Surrogate-model predictions

Compound; Space group; Case; Method; Remark; Result
diamond-cubic C; -; interstitial Cr (Cr_i) diffusion, charge state 0; estimated r²SCAN; -; migration barrier 3.03 eV
θ-Al2O3; C2/m; C on O's site next to Si on O's site; ML-predicted HSE06; shallow levels aren't counted; transition level above valence band (0/-1) 4.38 eV
polar orthorhombic HfO2; Pca21, orthorhombic; Ba at the Hf position next to an O monovacancy (Ba_Hf–V_O); ML-estimated HSE06; -; binding energy (positive if they attract) (Fermi level at the host's own trapped hole's level) 1.13 eV
wurtzite ZnO; P63mc; S on O's site next to Si on O's site; estimated HSE06; -; binding energy (positive if they attract) (S_O(0) + Si_O(+4) → S_O–Si_O(+4)) 0.66 eV
bixbyite O3Y2; -; Ge at the Y position next to a K interstitial defect (Ge_Y–K_i); surrogate HSE06; shallow levels aren't counted; transition level above valence band (0/-1) 4.74 eV
alpha-quartz GeO2; P3121; Si on Ge's site next to interstitial Co; estimated HSE06; -; binding energy (positive if they attract) (Si_Ge(0) + Co_i(-1) → Si_Ge–Co_i(-1)) 0.25 eV
ordered Hf0.5Zr0.5O2; Pc, monoclinic; Cd at the Zr position next to Li at the Hf position (Cd_Zr–Li_Hf), an ordered alloy; ML-predicted HSE06; -; binding energy (positive if they attract) (Cd_Zr(0) + Li_Hf(+1) → Cd_Zr–Li_Hf(+1)) 1.24 eV
CuAu-I ordered InGaAs2; P-4m2; vacancy of Ga next to interstitial Co, an ordered alloy; ML-HSE06; shallow levels aren't counted; transition level above valence band (0/-1) 0.15 eV